Learned estimates of DFT results (not first-principles results):

praseodymium iron arsenide (PrFe4As12) (Im-3)
functional: ML-r²SCAN
Drude plasma frequency: 1.29 eV

calcium hafnium tin oxide (Ca4Hf3SnO12) (P-1), F(O), in the growth that favours it most
functional: ML-r²SCAN with HSE06 band edges
remark: further charges may be stable
defect formation energy with EF halfway between the VBM and CBM: 0.44 eV

ordered Mg0.5Cd0.5Te (P-4m2), Te vacancy migration, ion charge: -2, path: the easiest
functional: ML-r²SCAN+rVV10 on a learned potential's paths
migration energy ΔEm: 1.13 eV

Fm-3m Al(100) on I41/a CaMoO4(001)
functional: ML-r²SCAN+rVV10 with HSE06 band edges
remark: this method failed a lab check
n-type barrier height: 0.33 eV

Hg0.125Zn0.6875Cd0.1875S/GaAs0.75Sb0.25 heterojunction, strained to GaAs (110)
functional: ML-HSE06 + SOC
remark: this method failed a lab check
conduction-band edge of GaAs0.75Sb0.25 above that of Hg0.125Zn0.6875Cd0.1875S: 0.38 eV

a-S53Ge28Se19
functional: ML-r²SCAN with HSE06's shift
remark: a learned potential made the glass; this method failed a lab check
estimated optical band gap (Tauc): 2.17 eV

Zn2AuInTe4 (Pmn21), at 300 K
functional: ML-r²SCAN
phonon thermal conductivity of the isotopically pure crystal: 1.06 W/mK

intermetallic Nb2Al13(001) slab (P-4m2)
functional: ML-r²SCAN
WF: 4.30 eV

Ba3Hf9Zr4Ti2Pt6 (Pmmm)
functional: ML-r²SCAN
shear modulus G: 37.1 GPa

yttrium nitride (YN) (F-43m), C(N)
functional: an ML model of the study of a defect (r²SCAN, against HSE06's band edges, with one trapped carrier's self-interaction removed)
remark: further charges may be stable
defect formation energy for a midgap Fermi level, minimized over the allowed atomic chemical potentials: 1.70 eV

a-SiO2-Al2O3-La2O3 (molar ratio 75:13.8:11.2)
functional: ML-HSE06
remark: a learned potential made the glass
estimated bandgap with tail states: 5.70 eV

Ba3YAl4Rh2O14 (Pma2)
functional: ML-r²SCAN
formation energy per atom: -2.79 eV/atom

ordered Rb0.25Na0.75Ag2(11-20) slab (P3m1)
functional: an ML model of the study of adsorption in HSE06+D4 (starting from r²SCAN's structures)
H adsorption energy (HSE06+D4): -0.27 eV

CuFe2GaGe2S8 (Cm)
functional: ML-r²SCAN+rVV10
lattice contribution to the thermal conductivity at room temperature (directional average, single isotope per element, r2SCAN + BTE): 5.8 W/mK

a-P2O5-SiO2 (molar ratio 69.5:30.5)
functional: ML-r²SCAN
remark: a learned potential made the glass
ε(0): 4.88

titanium nickel oxide (TiNiO2) (P4/mmm)
functional: ML-r²SCAN+U
Drude plasma frequency: 3.54 eV